Machine-learning estimates, not calculations

crystal	space group	case	method	binding energy (positive if they attract) (between neutral defects) [eV]
alpha-Al2O3	R-3c	Ga on Al's site next to interstitial Ni	ML-estimated DFT-HSE06	0.32